Surrogate-model predictions

We ran ML-predicted HSE06 on the B_Si-Mg_Si complex in Si-I (remark: shallow levels aren't counted) and found that its energy of the -1/-2 transition above the valence band top is 0.89 eV.

We ran ML-r2SCAN on substitutional N on the O sublattice diffusing with a O vacancy, q = +3 in In2O3 (Ia-3) (bixbyite) and found that its activation energy for migration is 1.48 eV.

We ran ML-predicted HSE06 on K in place of one B atom paired with an extra, interstitial Li atom in cubic BN (remark: shallow levels aren't counted) and found that its +1/0 level, VBM-referenced is 1.26 eV.

When vacancy-mediated Nb_Ag (V_Ag partner) in Ag (Fm-3m) (fcc) is calculated with ML-r2SCAN, the migration barrier is 0.64 eV.

When Sb migration by the vacancy mechanism in TiSi2 (Fddd) (C54, on Ti's site, paired with a vacancy of Ti) is calculated with estimated r2SCAN, the kinetic barrier to long-range diffusion is 4.08 eV.

We ran estimated HSE06 on magnesium on the beryllium site next to an extra, interstitial beryllium atom in bromellite (BeO) and found that its pair binding energy at total charge +2 is 0.33 eV.

We ran ML-estimated HSE06 on a complex of the Zr_i defect and In on the Hf sublattice at nearest-neighbour separation in HfZrO4 (Pc) (an ordered alloy) and found that its binding energy for all-neutral constituents is 4.35 eV.

We ran ML-predicted HSE06 on a complex of substitutional C on the Te sublattice and Ti on the Cd site in zinc-blende CdTe (remark: shallow levels aren't counted) and found that its transition level above valence band (-1/-2) is 1.47 eV.

When Ti on Hf's site next to interstitial Li in polar orthorhombic HfO2 is calculated with ML-predicted HSE06 (remark: shallow levels aren't counted), the E(+2/+1) − E_VBM is 0.45 eV.

We ran surrogate HSE06 on substitutional Be on the Al sublattice next to Mo on the Al site in wurtzite AlN and found that its stabilization energy of the pair in Be_Al(-1) + Mo_Al(-1) → Be_Al–Mo_Al(-2) is -0.32 eV.

When interstitial Fe next to a vacancy left by a missing As atom in B3 AlAs is calculated with surrogate HSE06, the binding energy (positive if they attract) (v_As(0) + Fe_i(0) → v_As–Fe_i(0)) is 1.53 eV.

When one P atom in place of a host Al atom in the first coordination shell of the Mg_Al substitutional defect in α-Al2O3 is calculated with ML-HSE06, the pair binding energy (Mg_Al(-1) + P_Al(0) → Mg_Al–P_Al(-1)) is 0.22 eV.

When an extra, interstitial Mn atom beside substitutional C on the Si sublattice in 4H-SiC is calculated with ML-HSE06, the binding energy (positive if they attract) (between neutral defects) is 1.59 eV.

We ran ML-HSE06 on Sn at a site normally held by Si paired with Lu substituting for Si at nearest-neighbour distance in α-quartz SiO2 (P3221) (remark: shallow levels aren't counted) and found that its E_C − ε(+1/0) is 6.86 eV.

When the Ta_Ga substitutional defect in the first coordination shell of a single Sn atom replacing Ga in zinc-blende GaAs is calculated with surrogate HSE06, the Fermi-level-dependent binding energy at the conduction band's bottom is 0.09 eV.

When interstitially diffusing S carrying total charge 0 in ZrO2 (tetragonal) is calculated with ML-estimated HSE06, the energy barrier for diffusion (excluding formation) is 0.99 eV.

We ran surrogate HSE06 on the Lu_Si-P_Si complex in β-Si3N4 (remark: shallow levels aren't counted) and found that its transition level below conduction band (+1/0) is 5.39 eV.

When the +3 state of diffusing Cl interstitials in HfSiO4 (I41/amd) (zircon-type) is calculated with ML-estimated r2SCAN, the energy barrier for diffusion (excluding formation) is 1.24 eV.

We ran estimated HSE06 on one Nb atom in place of a host Zn atom immediately neighbouring substitutional Be on the In site in InGaZnO4 (P2/m) (an ordered alloy) and found that its binding energy (positive if they attract) (Be_In(-1) + Nb_Zn(+2) → Be_In–Nb_Zn(+1)) is 0.87 eV.

We ran estimated HSE06 on a nearest-neighbor pair of an extra, interstitial Na atom and a Fe interstitial in rhombohedral LaAlO3 (R-3c) and found that its charge-conserving binding energy for Fe_i(+1) + Na_i(+1) → Fe_i–Na_i(+2) is -0.01 eV.

We ran estimated HSE06 on the nearest-neighbour configuration of a single Na atom replacing Ga and an extra C atom between lattice sites in wurtzite GaN (P63mc) and found that its stabilization energy of the pair in Na_Ga(-2) + C_i(+2) → Na_Ga–C_i(0) is 3.1 eV.

When a nearest-neighbor pair of a C_i interstitial and Ag on the La site in A-type La2O3 is calculated with surrogate HSE06 (remark: shallow levels aren't counted), the -2/-4 level below the conduction band minimum is 1.25 eV.

When Fe_int(+2) in anatase TiO2 is calculated with estimated r2SCAN, the energy barrier for diffusion (excluding formation) is 0.81 eV.

When interstitial Ar, q = 0 in ZnO (wurtzite) is calculated with ML-r2SCAN, the hopping barrier for long-range diffusion is 0.84 eV.

We ran ML-predicted r²SCAN on interstitial vanadium diffusion in zinc blende ZnS (q = +2) and found that its migration barrier is 1.26 eV.

We ran ML-predicted r2SCAN on Pt migration by the interstitial mechanism in CaF2 (Fm-3m) (fluorite-type, charge 0) and found that its hopping barrier for long-range diffusion is 1.08 eV.

When the nearest-neighbour pair of the Mn_i defect and Sn substituting for Ge in zinc-blende SiGe (F-43m) (an ordered alloy) is calculated with ML-HSE06 (remark: shallow levels aren't counted), the E(+1/0) − E_VBM is 0.85 eV.

We ran ML-predicted HSE06 on the B-on-Ge substitution and the Pd_Ge substitutional defect on neighbouring sites in α-Ge and found that its binding energy (positive if they attract) (B_Ge(-1) + Pd_Ge(+1) → B_Ge–Pd_Ge(0)) is 0.22 eV.

When a nearest-neighbor pair of a Na_i interstitial and Li at an In site in zinc-blende InP (F-43m) is calculated with ML-estimated HSE06 (remark: shallow levels aren't counted), the ε(0/-1) measured down from the conduction band edge is 1.31 eV.

When the Ta-on-Sn substitution in the first coordination shell of Ta substituting for Sn in tetragonal rutile SnO2 is calculated with surrogate HSE06, the binding energy (attraction positive) for Ta_Sn(+1) + Ta_Sn(+1) → Ta_Sn–Ta_Sn(+2) is -0.21 eV.

When the Lu_Ru-V_Ru pair in hcp Ru is calculated with ML-estimated r2SCAN, the migration barrier is 2.67 eV.

When the N_As-Y_B pair in cubic BAs (F-43m) is calculated with ML-estimated HSE06 (remark: shallow levels aren't counted), the thermodynamic 0/-1 level above the valence band is 1.58 eV.